Estimated by a model fitted to DFT

## TiSi2(010) (Fddd)/monoclinic MoO2(010)
ML-predicted r²SCAN+rVV10 results
work of separation W_sep: 2.07 J m⁻²